# Surrogate-model predictions for known or invented materials (not first-principles results)

single-layer ZrSe₂ in contact with AuAl₂ (111) was studied in ML-r2SCAN+rVV10 with HSE06 band edges (remark: this method failed a lab check), where its electron barrier equals 0.25 eV.
single-layer WSi₂N₄ in contact with Zn (101̄0) was studied in ML-r2SCAN+rVV10 with HSE06 band edges (remark: this method failed a lab check), where its electron barrier equals 1.17 eV.
Within ML-r2SCAN+rVV10 with HSE06 band edges, single-layer PbI₂ in contact with ZrSiTe (remark: this method failed a lab check) is found to have an electron barrier of 0.71 eV.
Within ML-r2SCAN+rVV10 with HSE06 band edges, monolayer GaS on Ag(100) (remark: this method failed a lab check) is found to have an electron barrier of 0.45 eV.
Within ML-r2SCAN+rVV10 with HSE06 band edges, monolayer α-In2Se3 (tetrahedral In down) on PdTe2 (remark: this method failed a lab check) is found to have an electron barrier of 0.70 eV.
Within ML-r2SCAN+rVV10 with HSE06 band edges, single-layer PtSe₂ in contact with Sb (0001) (remark: this method failed a lab check) is found to have an electron barrier of 0.41 eV.
Within ML-r2SCAN+rVV10 with HSE06 band edges, single-layer arsenene in contact with Ni (111) (remark: this method failed a lab check) is found to have an electron barrier of 0.86 eV.
Within ML-r2SCAN+rVV10 with HSE06 band edges, single-layer ZrS₃ in contact with Al (110) (remark: this method failed a lab check) is found to have an electron barrier of 0.09 eV.
Within ML-r2SCAN+rVV10 with HSE06 band edges, monolayer GaSe on NiSi2(110) (remark: this method failed a lab check) is found to have an electron barrier of 1.31 eV.
single-layer Bi₂Se₃ in contact with HfN (100) was studied in ML-r2SCAN+rVV10 with HSE06 band edges (remark: this method failed a lab check), where its electron barrier equals -0.88 eV.
single-layer ZrSe₃ in contact with Cd (101̄0) was studied in ML-r2SCAN+rVV10 with HSE06 band edges (remark: this method failed a lab check), where its electron barrier equals 0.36 eV.
single-layer WSi₂N₄ in contact with PdBi₂ was studied in ML-r2SCAN+rVV10 with HSE06 band edges (remark: this method failed a lab check), where its electron barrier equals 0.69 eV.
monolayer α-In2Se3 (octahedral In down) on W(110) was studied in ML-r2SCAN+rVV10 with HSE06 band edges (remark: this method failed a lab check), where its electron barrier equals 0.22 eV.
Within ML-r2SCAN+rVV10 with HSE06 band edges, monolayer MoS2 on Ti2CCl2 (remark: this method failed a lab check) is found to have an electron barrier of 0.56 eV.
Within ML-r2SCAN+rVV10 with HSE06 band edges, monolayer MoSSe (Se side down) on TaC(100) (remark: this method failed a lab check) is found to have an electron barrier of 0.38 eV.